ML estimates:

compound	symmetry	system	method	remark	result
amorphous Ga0.59Te0.23Se0.18	-	-	ML-r²SCAN with HSE06's shift	a learned potential made the glass; this method failed a lab check	estimated Tauc bandgap E_g 0.94 eV
amorphous Na0.68Zn0.22Sr0.1O0.66	-	-	ML-r²SCAN+rVV10	a learned potential made the glass	energy of formation from the elements -1.75 eV atom⁻¹
Co2Tc2Ni6OsRu	P-3m1, No. 164	-	ML-DFT (r2SCAN)	-	plasma energy 3.83 eV
Al2SnO4	Cm	-	ML-DFT (r2SCAN)	-	hole eff. mass 2.12 m_0
GaP0.5625Sb0.4375/Hg0.1875Zn0.8125S0.6875Se0.125Te0.1875 on Si(001)	-	-	ML-HSE06 + SOC	this method failed a lab check	conduction band offset E_c(second layer) − E_c(first layer) -0.35 eV
Lu3Ga4	R-3, No. 148	(0001)-oriented surface	ML-r²SCAN+rVV10	-	γ_surf 1.41 J/m^2
crystalline MoScN2–Al2O3 interface, interfacial oxygen 2 nm⁻²	-	-	ML-DFT (r2SCAN)	a learned potential made the glass	unrelaxed W_sep 3.16 J/m^2
GaN(000-1) covered by TiZn2	-	-	ML-DFT (r2SCAN)	-	γ_int 0.09 J/m^2